| Formula | Symmetry | System | Theory | Ionization potential [eV] |
|---|---|---|---|---|
| C11H9NO4(11-2) surface | No. 4 | - | ML-r2SCAN | 5.84 |
| TlLiTe2(112) surface | No. 122 | - | ML-r2SCAN | 5.44 |
| Na2Se(0001) surface | No. 164 | - | ML-r2SCAN | 3.76 |
| BeZn4S5(101) surface | No. 12 | - | ML-r2SCAN+rVV10 | 6.33 |
| CaSiN2(110) surface | No. 122 | - | ML-r2SCAN | 4.46 |
| Rb5AgP2 | P63/mmc | (10-11) surface | ML-r2SCAN | 1.67 |
| AlZn2AgTe4(101) surface | No. 121 | - | ML-r2SCAN+rVV10 | 5.41 |
| Sc2Mg3N4(0001) surface | No. 164 | - | ML-r2SCAN | 3.03 |
| NaV4O9 | Pc | (10-1) surface | ML-r2SCAN+U | 5.73 |
| Ba6Sb2Te3(11-20) surface | No. 167 | - | ML-r2SCAN+rVV10 | 3.35 |
| ZnSr9O10 | P-1 | (2-21) surface | ML-r2SCAN+U | 3.81 |
| AuMo2TaO10Te2(110) surface | No. 2 | - | ML-r2SCAN | 5.93 |
| BiMgHf3LaO11(0001) surface | No. 148 | - | ML-r2SCAN+rVV10 | 6.46 |
| InSrGeH(11-20) surface | No. 156 | - | ML-r2SCAN+rVV10 | 4.04 |
| PtO2(001) surface | No. 62 | - | ML-r2SCAN | 7.01 |
| Ba4Cu3O6(O2) | Cmcm | (112) surface | ML-r2SCAN+U+rVV10 | 4.04 |
| orthorhombic BaH2(102) surface | - | - | ML-r2SCAN | 4.64 |
| UPtSrO6(10-12) surface | No. 163 | - | ML-r2SCAN | 5.67 |
| AgPuBr6 | C2/m | (110) surface | ML-r2SCAN+rVV10 | 6.91 |
| H21C20N4O4 | Cm | (111) surface | ML-r2SCAN | 5.40 |
| Au2SiO3 | P212121 | (011) surface | ML-r2SCAN | 6.39 |
| ZnSi3NiSn2O10(01-18) surface | No. 166 | - | ML-r2SCAN+rVV10 | 5.75 |
| HgBe2Sr7O10(100) surface | No. 36 | - | ML-r2SCAN+rVV10 | 3.77 |
| Mo2CuBiO8(11-1) surface | No. 1 | - | ML-r2SCAN | 5.78 |
| Ga2Bi2SrO7(100) surface | No. 40 | - | ML-r2SCAN | 5.60 |
| Pd2Hf3O10 | C2/m | (401) surface | ML-r2SCAN | 6.75 |
| In2HfI4Br2 | C2/m | (001) surface | ML-r2SCAN+rVV10 | 6.09 |
| Ba5B4O10F2 | C2/c | (010) surface | ML-r2SCAN | 4.25 |
| Re6Cu4Te3S8(11-20) surface | No. 167 | - | ML-r2SCAN | 5.09 |
| CdBaCs2I6(010) surface | No. 14 | - | ML-r2SCAN+rVV10 | 6.26 |
| InNaSiSb(0001) surface | No. 166 | - | ML-r2SCAN+rVV10 | 2.16 |
| AgNO3(01-18) surface | No. 160 | - | ML-r2SCAN+rVV10 | 6.38 |